formula, space group, system, method, remark, result
Zn3Al2Te6, #146, -, ML-r2SCAN+rVV10, -, conduction-band effective mass 0.36 m_0
Nb(110)/single-layer Bi2Te3 junction, -, -, ML-r2SCAN+rVV10, -, work per unit area to rigidly separate the interface 3.55 J/m2
MgHg2S3, #36, -, ML-HSE06 hybrid DFT, -, predicted energy gap 1.77 eV
MgSc2Te4, C2/m, Ni on Mg's site, ML-HSE06 hybrid DFT, further charges may be stable, (+/0) level relative to the valence band maximum 0.01 eV
film of trigonal Sc2C(0001) on rhombohedral B6P(0001), -, -, ML-r2SCAN+rVV10, this method failed a lab check, work of separation 4.13 J/m2
Hg3In2Te6, #146, -, ML-r2SCAN meta-GGA, -, bulk modulus K 25.6 GPa
"amorphous Hf–B–C–N (38 at.% Hf, 25 at.% B, 17 at.% C and 20 at.% N, 2.525 g/cm3)", -, -, ML-r2SCAN meta-GGA, a learned potential made the glass, static dielectric constant ε0 16.5
SrMg5Sn3, #63, -, ML-r2SCAN meta-GGA, -, ħω_p 1.13 eV
MgGa4Sb4Te, #160, -, ML-r2SCAN meta-GGA, -, "isotropic average of the lattice thermal conductivity tensor at 300 K without isotopic disorder (phonon Boltzmann equation, r2SCAN meta-GGA) 15.7 W/m-K"
"amorphous Ge–Si–Sb–S (43 at.% Ge, 8 at.% Si, 12 at.% Sb and 37 at.% S)", -, -, an ML model of a learned potential, -, volumetric mass density 3.79 g cm⁻³
Ag(111) on LiYF4(101) (scheelite structure), -, -, ML-r2SCAN+rVV10 with HSE06 band edges, -, Schottky barrier Φn 4.19 eV
Sr2NF (strontium nitride fluoride), #227, "S_F, under the most favorable growth conditions for the defect", ML-r2SCAN with HSE06 band edges, further charges may be stable, defect formation energy at mid-gap 1.09 eV